YMg2MnH8 (space group P-3m1) by ML-DFT (r2SCAN) => mean electron mass 0.78 m_e
In₂Y₄O₉ (space group P2₁/c, #14) by ML-DFT (r2SCAN) => mean lattice thermal conductivity with one isotope of each element at 300 K by the Boltzmann equation in r2SCAN 1.99 W/(m K)
SrLiPO₄ (space group R3̄m, #166) by ML-HSE06, on the structure from r²SCANh => electronic permittivity in HSE06 2.62
non-crystalline Si₀.₆Al₀.₄O₁.₃₈N₀.₂₈ by ML-hybrid DFT (HSE06) (remark: a learned potential made the glass) => estimated gap with tail states 4.82 eV
GdMoO4Br (space group P-1), O migration by the vacancy mechanism, charge: -2, path: the easiest by ML-r²SCAN on a learned potential's paths => migration barrier 0.67 eV
Ba₂MgTe₂S (space group Cmc2₁, #36) by ML-r²SCAN+rVV10, without spin-orbit coupling, over all directions => mean electron mass 0.47 m_e
Ca2CrSbO6 (space group C2/m) by ML-r²SCAN+U => mean electron mass 0.87 m_e
Sm2Mg3Al13As5C5 (space group P-62m) by ML-DFT (r2SCAN) => phonon-limited resistivity at 300 K 37.7 μΩ cm
Nb (space group Im-3m), dilute P solute by ML-DFT (r2SCAN) => heat of solution from its element -1.41 eV
amorphous Ga58La30Si12 oxynitride with 13% N by ML-r²SCAN+rVV10 (remark: a learned potential made the glass) => Young's modulus 92 GPa
double-layer LaAgP₂Se₆ by ML-r²SCAN+rVV10 (remark: this method failed a lab check) => work of separation 0.261 J/m²
BeAgTlF₄ (space group P2₁/m, #11) by ML-DFT (r2SCAN) => estimated band gap 3.29 eV
IrSn/InAlAs₂(110) by ML-DFT (r2SCAN) => interface energy 0.71 J/m²
NdRaLiF₆(101̄0) surface (space group P3, #143) by ML-DFT (r2SCAN) => surface energy 0.59 J/m2
Ca5UCl2O7 (space group P21/c) by ML-DFT (r2SCAN) => electronic permittivity 3.40
CdC₂Br₂ (space group R3̄m, #166) by ML-r²SCAN+D4 => estimated band gap 0.24 eV
ErH₂/Cd₂SeTe(001) by ML-r²SCAN with HSE06 band edges (remark: this method failed a lab check; 4f levels left out) => electron barrier -0.28 eV
Ag₃Fe(NH₃)₂(CN)₆ (space group C2/c, #15) by ML-r²SCAN+rVV10 => hole mass 4.6 m_e
non-crystalline Al₂O₃/La₂O₃-doped HfO₂ (6.2 mol% Al₂O₃ and 6.2 mol% La₂O₃) by ML-DFT (r2SCAN) (remark: a learned potential made the glass) => static dielectric constant 18.8
CdSTe (Te fraction 0.75)/MgSTe (Te fraction 0.875) heterojunction grown on CdTe(001) by ML-HSE06 with spin–orbit coupling (remark: this method failed a lab check) => electron barrier from the first layer into the second 1.16 eV
film of P6/mmm TiB₂(101̄1) on P3̄m1 TiTe₂(0001) by ML-r²SCAN+rVV10 (remark: this method failed a lab check) => work of separation 0.91 J/m²
Ga on 4H-SiC(000-1) by ML-DFT (r2SCAN) => interface energy 1.41 J/m²
Y₂Ge₂O₇(010) surface (space group C2/m, #12), from the bulk band edges by ML-hybrid DFT (HSE06) => ionization energy 6.87 eV
non-crystalline WO₃-TiO₂ (39 mol% TiO₂, balance WO₃) by ML-DFT (r2SCAN) (remark: a learned potential made the glass) => static dielectric constant 15.2